ML-r2SCAN+rVV10 gives gallium selenide (0001) (P6₃/mmc) deposited on barium peroxide (001) (remark: this method failed a lab check) a work of separation of 0.31 J/m².